| Crystal | Space group | Functional | Shear modulus [GPa] |
|---|---|---|---|
| Ir2VGa | I4/mmm | ML-DFT (r2SCAN) | 114 |
| Mg2Ru2Ga | P4/mbm | ML-DFT (r2SCAN) | 54 |
| Ag2ZnPbSe3S | Cm | ML-r²SCAN+rVV10 | 13.1 |
| Sn4As3Se | Pmc21 | ML-r²SCAN+rVV10 | 24.5 |
| NaNiAc12Fe3W6O36 | P1 | ML-r²SCAN+U | 57 |
| NiTi2S4 | C2/m | ML-DFT (r2SCAN) | 57 |
| CsHgBi | P6_3/mmc | ML-r²SCAN+rVV10 | 11.5 |
| YZr4N6 | C2/m | ML-DFT (r2SCAN) | 130 |
| InTi2VO6 | R3 | ML-r²SCAN+U | 52 |
| CuSn3Ge8Se12 | Cm | ML-r²SCAN+rVV10 | 18.4 |
| Cd3Mg2Sn | P-3m1 | ML-DFT (r2SCAN) | 11.3 |
| HAl8 | P-3m1 | ML-DFT (r2SCAN) | 41.4 |
| Ba8Ir4Pd3Au | Pmmm | ML-DFT (r2SCAN) | 17.5 |
| K2Mn3BeSnAs2 | P4/nmm | ML-DFT (r2SCAN) | 19.4 |
| Ba2MgAg4Sn3 | P-4m2 | ML-DFT (r2SCAN) | 19.4 |
| Mo2S | P-31m | ML-DFT (r2SCAN) | 72 |
| Ni4TaV3Sb4O24 | P2_12_12 | ML-r²SCAN+U | 65 |
| Sc3RhSn5 | P-62m | ML-DFT (r2SCAN) | 18.8 |
| CsScGa4CTe2Se4 | I-4m2 | ML-DFT (r2SCAN) | 25.9 |
| ScAgSn | P63mc | ML-DFT (r2SCAN) | 45.9 |
| Zr3Os2Cd2 | I4/mmm | ML-DFT (r2SCAN) | 60 |
| In3GaPo6 | Pnma | ML-DFT (r2SCAN) | 9.2 |
| ScVAg2 | Fm-3m | ML-DFT (r2SCAN) | 31.1 |
| Cd2Te3I2Br2 | P2_1/m | ML-DFT (r2SCAN) | 6.9 |
| MgPt2Al | P2_1/m | ML-DFT (r2SCAN) | 58 |
| Hf2NiN | Cmcm | ML-DFT (r2SCAN) | 96 |
| Ba2GeSe4 | Pnma | ML-r²SCAN+rVV10 | 13.6 |
| Cr5Mo | Cmmm | ML-DFT (r2SCAN) | 118 |
| Be2Ge2SbP3 | C2 | ML-r²SCAN+rVV10 | 63 |
| Co5Ni4B | P4/m | ML-DFT (r2SCAN) | 89 |
| Mg8NiAl2 | P-1 | ML-DFT (r2SCAN) | 25.1 |
| Cr2Pt2C | P2_1/m | ML-DFT (r2SCAN) | 83 |